Estimates only: a machine-learned model predicted what each named method would give, and no value below is a calculation or measurement. Some random noise has been added.

The ML-estimated HSE06 functional places the binding energy (drop in energy from two distant neutral defects to one neutral pair) for a complex of Zn substituting for La and Au occupying one La site at nearest-neighbour separation in La2O3 (P-3m1) at 0.1 eV.
The pair binding energy (energy of the isolated neutral defects minus that of the neutral pair) that ML-estimated HSE06 assigns to one Cu atom in place of a host Ga atom paired with a single Pt interstitial at nearest-neighbour distance in zinc-blende GaP is 2.2 eV.
Result for an extra Mn atom between lattice sites and Bi at a site normally held by O on neighbouring sites in monoclinic HfO2 (remark: all defects neutral), ML-estimated HSE06 level, pairwise binding energy: 2.7 eV.
Within ML-estimated HSE06, the pair dissociation energy (energy needed to split the neutral pair into isolated neutral defects) for a single Cr atom replacing Ge with the Ga-on-Ge substitution as its nearest neighbour in quartz-type GeO2 comes to 2.06 eV.
Modelling the first-neighbour pair formed by a single As atom replacing Se and the Ta-on-W substitution in WSe2 (P63/mmc) with ML-estimated HSE06, one finds that the binding energy (separated minus paired, all defects neutral) is 0.0 eV.
Our ML-estimated HSE06 estimate of the pair stabilization energy (energy saved by combining two neutral defects into a neutral complex) for Se occupying one O site paired with H occupying one O site at nearest-neighbour distance in α-quartz SiO2 is 0.37 eV.
For bulk hexagonal BN in which an empty N lattice site has captured an extra vanadium atom between lattice sites (remark: all defects neutral), the defect-pair binding energy expected from ML-estimated HSE06 is 3.3 eV.
The ML-estimated HSE06 value of the pair binding energy (neutral charge states, negative if unbound) for a single Cu atom replacing Sc paired with Cr substituting for Sc at nearest-neighbour distance in bixbyite Sc2O3 is 1.0 eV.
The short answer is that the ML-estimated HSE06 complex binding energy (sum of the two neutral formation energies minus that of the neutral pair) for a complex of an interstitial Fe atom and Bi on the O sublattice at nearest-neighbour separation in CeO2 is about 1.3 eV.
Entry for the first-neighbour pair formed by Ca on the Ga sublattice and the Na_i defect in zinc-blende GaAs: ML-estimated HSE06 pairing energy (isolated neutral defects minus neutral pair, positive if bound) = 1.9 eV.
The value we adopt for the ML-estimated HSE06 neutral-pair binding energy (positive when the pair is more stable than its separate neutral parts) of an extra Nb atom between lattice sites and an extra O atom between lattice sites on neighbouring sites in θ-Al2O3 is 5.49 eV.
For a system consisting of one As atom in place of a host Mo atom paired with an extra Hf atom on the monolayer at nearest-neighbour distance in monolayer MoTe2, the ML-estimated HSE06 complex binding energy (sum of the two neutral formation energies minus that of the neutral pair) is about 3.3 eV.
Method: ML-estimated HSE06; property: neutral-state binding energy; structure: the 1NN complex of the P-on-O substitution with interstitial vanadium in bixbyite Y2O3; value: about 4.4 eV.
Question: For a pair of adjacent defects in litharge-type SnO comprising substitutional vanadium on the Sn site and substitutional Au on the Sn site, what is the pair binding strength (energy by which the neutral pair lies below its separate neutral constituents) in ML-estimated HSE06? Answer: about 1.5 eV.
If ML-estimated HSE06 is used for a single F atom replacing P with a single Hf atom replacing Ga as its nearest neighbour in zinc-blende GaP, the resulting pair binding energy (neutral charge states, negative if unbound) is 1.53 eV.
